Rough figures, taken from calculations and perturbed at random

[approximate HSE06] monoclinic HfO2 [P21/c], S on O's site next to interstitial F (remark: S_O–F_i can rearrange into a lower defect; the host may rearrange around F_i(0); F_i can rearrange into a lower defect): binding energy (positive if they attract) (between neutral defects) = 1.71 eV